Surrogate-model predictions

formula	symmetry	case	theory	result
wurtzite BeO	P63mc, #186	complex formed by Zn substituting for Be and interstitial vanadium	estimated HSE06 hybrid DFT	Eb (Zn_Be^0 + vanadium_i^1+ → (Zn_Be–vanadium_i)^1+, energy released on pairing) 0.61 eV
quartz (SiO2)	P3221, #154	Al-Fe pair (Al_Si–Fe_Si)	ML-estimated HSE06 hybrid DFT	Eb (neutral pair from neutral constituents, energy released on pairing) 1 eV
rock-salt MgO	-	Cd-Ga pair (Cd_Mg–Ga_Mg)	surrogate HSE06 hybrid DFT	Eb (neutral pair from neutral constituents, energy released on pairing) 0.15 eV
4H-SiC	-	Ga-In pair (Ga_Si–In_C)	surrogate HSE06 hybrid DFT	Eb (Ga_Si^1- + In_C^2+ → (Ga_Si–In_C)^1+, energy released on pairing) 1.53 eV
w-AlN	-	In-Sb pair (In_Al–Sb_Al)	estimated HSE06 hybrid DFT	Eb (In_Al^0 + Sb_Al^2+ → (In_Al–Sb_Al)^2+, energy released on pairing) -0.04 eV
zinc-blende Si0.5Ge0.5	-	As-vacancy pair (As_Ge–v_Ge), an ordered alloy	ML-predicted HSE06 hybrid DFT	Eb (As_Ge^1+ + v_Ge^2- → (As_Ge–v_Ge)^1-, energy released on pairing) 0.99 eV
beta-Ga2O3	-	C-Cl pair (C_i–Cl_i)	estimated HSE06 hybrid DFT	Eb (neutral pair from neutral constituents, energy released on pairing) 0.92 eV
tetragonal SrTiO3	-	Al-P pair (Al_Sr–P_Sr)	ML-HSE06 hybrid DFT	Eb (Al_Sr^1+ + P_Sr^1+ → (Al_Sr–P_Sr)^2+, energy released on pairing) 0.37 eV
h-BN	P63/mmc	C on N's site next to Si on B's site	surrogate HSE06 hybrid DFT	Eb (C_N^1- + Si_B^1+ → (C_N–Si_B)^0, energy released on pairing) 1.89 eV
diamond-cubic Ge	Fd-3m	Bi on Ge's site next to interstitial Li	estimated HSE06 hybrid DFT	Eb (Fermi level at the conduction band minimum, energy released on pairing) 0.06 eV
theta-Al2O3	-	C-F pair (C_Al–F_O)	ML-predicted HSE06 hybrid DFT	Eb (Fermi level in the middle of the gap, energy released on pairing) 0.29 eV
Si-I	-	Sb-Zn pair (Sb_Si–Zn_Si)	surrogate HSE06 hybrid DFT	Eb (Sb_Si^1+ + Zn_Si^1- → (Sb_Si–Zn_Si)^0, energy released on pairing) 0.87 eV
InGaZnO4	P2/m, #10	La-In pair (La_Ga–In_i), an ordered alloy	surrogate HSE06 hybrid DFT	Eb (La_Ga^0 + In_i^3+ → (La_Ga–In_i)^3+, energy released on pairing) 0.51 eV
zinc-blende AlAs	-	Nb-Co pair (Nb_Al–Co_i)	ML-estimated HSE06 hybrid DFT	Eb (Fermi level at the conduction band minimum, energy released on pairing) 0.8 eV
ZB GaAs	-	complex formed by Be substituting for Ga and interstitial vanadium	ML-HSE06 hybrid DFT	Eb (Be_Ga^1- + vanadium_i^1+ → (Be_Ga–vanadium_i)^0, energy released on pairing) 0.54 eV
β-Si3N4	P63/m	P on Si's site next to interstitial Mn	surrogate HSE06 hybrid DFT	Eb (Fermi level at the conduction band minimum, energy released on pairing) 1.14 eV
CuAu-I ordered In0.5Ga0.5As	P-4m2, #115	Li-Sc pair (Li_Ga–Sc_Ga), an ordered alloy	ML-predicted HSE06 hybrid DFT	Eb (Li_Ga^0 + Sc_Ga^0 → (Li_Ga–Sc_Ga)^0, energy released on pairing) 0.05 eV
anatase (TiO2)	-	N-N pair (N_O–N_i)	ML-predicted HSE06 hybrid DFT	Eb (N_O^0 + N_i^2+ → (N_O–N_i)^2+, energy released on pairing) 1.69 eV
monoclinic HfO2	P21/c	P on Hf's site next to interstitial H	ML-HSE06 hybrid DFT	Eb (P_Hf^1+ + H_i^1+ → (P_Hf–H_i)^2+, energy released on pairing) 0.51 eV
wurtzite GaN	P63mc, #186	Mn-Mn pair (Mn_Ga–Mn_Ga)	ML-estimated HSE06 hybrid DFT	Eb (Mn_Ga^0 + Mn_Ga^1+ → (Mn_Ga–Mn_Ga)^1+, energy released on pairing) 0.55 eV
cubic Y2O3	Ia-3	Hf on Y's site next to interstitial Ni	estimated HSE06 hybrid DFT	Eb (Hf_Y^0 + Ni_i^0 → (Hf_Y–Ni_i)^0, energy released on pairing) 0.45 eV
Si2N2O	Cmc21	P on Si's site next to Ti on Si's site	estimated HSE06 hybrid DFT	Eb (neutral pair from neutral constituents, energy released on pairing) 2.2 eV
rhombohedral perovskite LaAlO3	-	Fe-Hf pair (Fe_La–Hf_Al)	surrogate HSE06 hybrid DFT	Eb (Fermi level at the valence band maximum, energy released on pairing) 0.03 eV
HfZrO4	Pc	Si on Zr's site next to interstitial O, an ordered alloy	ML-predicted HSE06 hybrid DFT	Eb (Fermi level in the middle of the gap, energy released on pairing) 0.88 eV
cubic ZnTe	-	Ti-O pair (Ti_Zn–O_i)	ML-predicted HSE06 hybrid DFT	Eb (neutral pair from neutral constituents, energy released on pairing) 0.34 eV
zinc-blende InP	F-43m, #216	As-B pair (As_In–B_In)	ML-HSE06 hybrid DFT	Eb (As_In^2+ + B_In^0 → (As_In–B_In)^2+, energy released on pairing) 0.03 eV
hexagonal La2O3	P-3m1	Al on La's site next to interstitial Fe	estimated HSE06 hybrid DFT	Eb (Fermi level at the conduction band minimum, energy released on pairing) 0.51 eV
bixbyite In2O3	-	W-W pair (W_In–W_In)	surrogate HSE06 hybrid DFT	Eb (neutral pair from neutral constituents, energy released on pairing) -0.97 eV
wurtzite ZnO	P63mc, #186	La-Mn pair (La_Zn–Mn_Zn)	ML-predicted HSE06 hybrid DFT	Eb (La_Zn^1+ + Mn_Zn^0 → (La_Zn–Mn_Zn)^1+, energy released on pairing) 0.18 eV
2H-MoS2	-	Hf-Se pair (Hf_Mo–Se_S)	ML-predicted HSE06 hybrid DFT	Eb (Hf_Mo^1- + Se_S^0 → (Hf_Mo–Se_S)^1-, energy released on pairing) 0.04 eV
quartz-type GeO2	-	N-S pair (N_O–S_O)	ML-predicted HSE06 hybrid DFT	Eb (N_O^1+ + S_O^2+ → (N_O–S_O)^3+, energy released on pairing) 1.27 eV
Cu2O	Pn-3m	Mg on Cu's site next to interstitial vanadium (V, which isn't a vacancy)	ML-HSE06 hybrid DFT	Eb (Fermi level in the middle of the gap, energy released on pairing) 0.47 eV